Calculated results with some random noise added

With approximate r2SCAN, we obtain for interstitial Ta (Taᵢ) diffusion in Si (net charge 0, unpaired electrons: 1) (remark: If the spin changes on the way, to 3 unpaired electrons, the barrier in r2SCAN could be as low as 2.43 eV; If the spin changes on the way, to 3 unpaired electrons, the barrier in HSE06 could be as low as 2.36 eV) a migration barrier for 3D diffusion of 2.42 eV.
Calculations on a vacancy of Al next to a vacancy of N in wurtzite AlN (P63mc) with approximate HSE06 yield a triple donor level (3+/2+) above E_v of 0.53 eV.
Calculations on a N_O-Hf_Al pair in θ-Al₂O₃ (C2/m, no. 12) with approximate HSE06 yield an E_bind (Hf_Al× + N_O′ → (Hf_Al–N_O)′, positive if bound) of 0.49 eV.
Calculations on interstitial F (Fᵢ) diffusion in bixbyite Sc₂O₃ (Ia3̄, no. 206) (singly negative) with approximate r2SCAN yield a migration barrier for 3D diffusion of 1.88 eV.
With approximate HSE06, we obtain for a Hᵢ-N_O pair in ferroelectric orthorhombic HfO₂ (remark: the host may rearrange around N_O–H_i(+6); N_O–H_i(+6) may not be converged; the host may rearrange around N_O(+7); N_O(+7) may not be converged) an E_bind (Fermi level at the host's own trapped hole's level, positive if bound) of -0.66 eV.
Calculations on a Fᵢ-S_C pair in 4H-SiC with approximate HSE06 yield an E_bind (S_C• + Fᵢ′ → (S_C–Fᵢ)×, positive if bound) of 1.15 eV.
Calculations on a V_Ga-N_O pair in indium gallium zinc oxide InGaZnO₄ (P2/m, no. 10) (ordered alloy structure) with approximate HSE06 (remark: the host may rearrange around N_O–v_Ga(0)) yield a transition level (0/3-) above E_v of 3.42 eV.
Calculations on diffusion of the Fe_La-V_La complex in hexagonal La₂O₃ (P3̄m1, no. 164) (triply negative, unpaired electrons: 5) with approximate r2SCAN yield a migration barrier in the (0 0 1) plane of 1.56 eV.
With approximate HSE06, we obtain for a Nᵢ-In_Ga pair in gallium nitride GaN (remark: In_Ga–N_i(-1) is lower with its parts further apart) an E_bind (In_Ga× + Nᵢ′ → (In_Ga–Nᵢ)′, positive if bound) of -0.44 eV.
Calculations on a Zn_Ga-Mg_Ga pair in gallium arsenide GaAs with approximate HSE06 (remark: Mg_Ga–Zn_Ga(-1) may not be converged) yield an E_bind (neutral defects, positive if bound) of 0.12 eV.
Calculations on a Hᵢ-Si_Y pair in cubic Y₂O₃ with approximate HSE06 yield a transition level (2+/0) above E_v of 3.74 eV.
Calculations on a Ti_Zr-Si_Zr pair in baddeleyite (ZrO₂) with approximate HSE06 yield an E_bind (E_F = E_v + E_g/2, positive if bound) of 0.55 eV.